# Estimates from a network trained on simulations for known or invented materials

At the ML-r2SCAN with HSE06 band edges level, VPt on Si(111), with segregated Li (remark: this method failed a lab check) shows a φBn of 0.59 eV.
According to ML-r2SCAN+rVV10, a (10-2) slab of NaGa3PN5 (P21) has a surface formation energy of 1.66 J/m^2.
At the ML-DFT-r2SCAN level, paired Y-on-Ge and Ge-on-Y antisites in Y2Pd5Ge2 (P4/mmm) (charge: 0) shows a formation energy of a close antisite pair of 2.53 eV.
At the ML-r2SCAN+rVV10 with HSE06 band edges level, the Cu_In defect in In2AsP (I-42d) (remark: further charges may be stable) shows an acceptor level (0/-) above Ev of 0.23 eV.